Surrogate-model predictions for materials that may not exist:

- face-centered cubic Ag(111)/tetragonal ThOSe(001): ML-r²SCAN+rVV10 with HSE06 band edges (remark: this method failed a lab check) n-type SBH -0.3 eV
- KTaO3/Ca0.5Sr0.5HfO3 heterostructure, (001) orientation, at the in-plane lattice constant of NdGaO3: an ML model of a dielectric-dependent hybrid + spin-orbit coupling (remark: this method failed a lab check) band offset CBM(Sr0.5Ca0.5HfO3) − CBM(KTaO3) 2.6 eV
- MgBe2O3(10-10) in P31m: an ML model of the study of adsorption in HSE06 (starting from r²SCAN's structures) H2O adsorption energy (HSE06) -1.0 eV
- FeAs2PO9 in Fdd2: ML-r²SCAN+U formation energy per atom -1.7 eV per atom
- ScRhO3 in R-3, (0001) surface, from the bulk band edges: ML-DFT (r2SCAN) IP 4.9 eV
- AuCu on amorphous HfSiO4: ML-DFT (r2SCAN) (remark: a learned potential made the glass) unrelaxed work of separation 0.5 J m⁻²
- Na3MnIn3O8 in R-3m: ML-r²SCAN+U K0 99 GPa
- Ga0.9375Al0.0625P/Al0.625Ga0.375As0.3125Sb0.6875 heterostructure, (001) orientation, at the in-plane lattice constant of InP: ML-HSE06 + spin-orbit coupling (remark: this method failed a lab check) band offset CBM(Al0.625Ga0.375As0.3125Sb0.6875) − CBM(Al0.0625Ga0.9375P) 0.7 eV
- a-Al0.75K0.2Zr0.05O1.32: ML-r²SCAN+rVV10 (remark: a learned potential made the glass) Young modulus 92 GPa
- Hg0.25Zn0.25Mg0.5Se/InP heterostructure, (001) orientation, at the in-plane lattice constant of GaSb: ML-HSE06 + spin-orbit coupling (remark: this method failed a lab check) band offset VBM(Hg0.25Zn0.25Mg0.5Se) − VBM(InP) -0.6 eV
- ErBi in contact with CdS(0001): ML-DFT (r2SCAN) areal energy density of the interface -1.4 J m⁻²
- HgGa4P4S(11-20) in R3m, from the bulk band edges: ML-DFT (r2SCAN) IP 5.5 eV
- crystalline Si3NiC4 gate on a-ZrO2: ML-DFT (r2SCAN) (remark: a learned potential made the glass; this method failed a lab check) WF_eff 3.9 eV
- Ca3CdSrTe5 in R-3m: ML-r²SCAN+rVV10 estimated band gap 1.6 eV
- Li-doped Ti at 700 K: ML-DFT (r2SCAN) free energy change per solute atom on segregation from the bulk to grain boundaries -0.2 eV
- ScYGe2As5 in P3m1: ML-r²SCAN+rVV10 formation energy per atom -0.7 eV per atom
- LiReO4 in I41/a: ML-HSE06, on the structure from r²SCAN+rVV10 high-frequency dielectric constant (HSE06) 3.2
- AuGa2 in contact with BAs(001): ML-DFT (r2SCAN) areal energy density of the interface 0.6 J m⁻²
- Y3Sc3Ga10 in Pmmm: ML-DFT (r2SCAN) shear modulus 57 GPa
- LiPd3Te4(100) in P42/m: ML-r²SCAN+rVV10 vacuum work function 4.9 eV
- B6H10 in Cmc21: ML-DFT (r2SCAN) shear modulus 4.3 GPa
- RhCoGeAl in F-43m: ML-DFT (r2SCAN) plasma frequency 5.0 eV
- AlMnNSeF2 in C2: ML-r²SCAN+rVV10 estimated band gap 0.1 eV
- Ni2Ga3 in contact with AlGaN2(0001): ML-DFT (r2SCAN) areal energy density of the interface 1.7 J m⁻²